Within an ML model of a dielectric-dependent hybrid+SOC, NaNbO3/CaSnO3 on NdScO3(001) (remark: this method failed a lab check) is found to have an E$_v$(first layer) - E$_v$(second layer) of 0.85 eV.
Within an ML model of a dielectric-dependent hybrid+SOC, SrHfO3/PbHfO3 on BaTiO3(001) (remark: this method failed a lab check) is found to have an E$_v$(first layer) - E$_v$(second layer) of -1.16 eV.
Within an ML model of a dielectric-dependent hybrid+SOC, the junction between Ba$_{0.5}$Sr$_{0.5}$HfO$_3$ and BaGeO$_3$ (substrate: LaInO$_3$(001)) (remark: this method failed a lab check) is found to have an E$_v$(first layer) - E$_v$(second layer) of -0.67 eV.
the junction between β-Ga$_2$O$_3$ and β-Al$_{0.5}$In$_{0.5}$GaO$_3$ (substrate: β-AlIn$_{0.5}$Ga$_{0.5}$O$_3$(010)) was studied in an ML model of a dielectric-dependent hybrid+SOC (remark: this method failed a lab check), where its E$_v$(first layer) - E$_v$(second layer) equals -0.17 eV.
Within an ML model of a dielectric-dependent hybrid+SOC, PbHf0.25Ti0.75O3/SrSnO3 on GdScO3(001) (remark: this method failed a lab check) is found to have an E$_v$(first layer) - E$_v$(second layer) of 1.71 eV.
SrSnO3/CaSnO3 on GdScO3(001) was studied in an ML model of a dielectric-dependent hybrid+SOC (remark: this method failed a lab check), where its E$_v$(first layer) - E$_v$(second layer) equals 0.06 eV.
Within an ML model of a dielectric-dependent hybrid+SOC, the junction between K$_{0.5}$Na$_{0.5}$NbO$_3$ and NaSbO$_3$ (substrate: Sr$_{0.5}$Pb$_{0.5}$TiO$_3$(001)) (remark: this method failed a lab check) is found to have an E$_v$(first layer) - E$_v$(second layer) of 0.70 eV.
Within an ML model of a dielectric-dependent hybrid+SOC, PbTi0.5Ge0.5O3/LaAlO3 on CaTiO3(001) (remark: this method failed a lab check) is found to have an E$_v$(first layer) - E$_v$(second layer) of 1.14 eV.
β-AlGaO3/β-AlIn0.5Ga0.5O3 on β-Al0.25In0.25Ga1.5O3(010) was studied in an ML model of a dielectric-dependent hybrid+SOC (remark: this method failed a lab check), where its E$_v$(first layer) - E$_v$(second layer) equals 0.07 eV.
Within an ML model of a dielectric-dependent hybrid+SOC, Ba0.5Ca0.5Sn0.5Ti0.5O3/LaScO3 on PbZr0.5Ti0.5O3(001) (remark: this method failed a lab check) is found to have an E$_v$(first layer) - E$_v$(second layer) of -0.36 eV.
the junction between PbTiO$_3$ and LaScO$_3$ (substrate: SrZrO$_3$(001)) was studied in an ML model of a dielectric-dependent hybrid+SOC (remark: this method failed a lab check), where its E$_v$(first layer) - E$_v$(second layer) equals 1.09 eV.
the junction between β-Al$_{0.5}$In$_{0.25}$Ga$_{1.25}$O$_3$ and β-Al$_{1.5}$In$_{0.5}$O$_3$ (substrate: β-Al$_{0.75}$In$_{0.25}$GaO$_3$(010)) was studied in an ML model of a dielectric-dependent hybrid+SOC (remark: this method failed a lab check), where its E$_v$(first layer) - E$_v$(second layer) equals 0.35 eV.
the junction between La$_{0.5}$Bi$_{0.5}$GaO$_3$ and PbSn$_{0.5}$Ti$_{0.5}$O$_3$ (substrate: KTaO$_3$(001)) was studied in an ML model of a dielectric-dependent hybrid+SOC (remark: this method failed a lab check), where its E$_v$(first layer) - E$_v$(second layer) equals -0.22 eV.
PbSnO3/SrZr0.25Ti0.75O3 on PbSnO3(001) was studied in an ML model of a dielectric-dependent hybrid+SOC (remark: this method failed a lab check), where its E$_v$(first layer) - E$_v$(second layer) equals 0.49 eV.
the junction between CaHfO$_3$ and AgTaO$_3$ (substrate: NdGaO$_3$(001)) was studied in an ML model of a dielectric-dependent hybrid+SOC (remark: this method failed a lab check), where its E$_v$(first layer) - E$_v$(second layer) equals -1.01 eV.
the junction between K$_{0.5}$Ag$_{0.5}$NbO$_3$ and CaSnO$_3$ (substrate: NdGaO$_3$(001)) was studied in an ML model of a dielectric-dependent hybrid+SOC (remark: this method failed a lab check), where its E$_v$(first layer) - E$_v$(second layer) equals 1.37 eV.